Calculated results with some random noise added

Q: What does approximate HSE06 give for a single H interstitial adjacent to Sn occupying one Hf site in monoclinic HfO2?
A: The transition level above valence band (+1/-1) is 3.76 eV.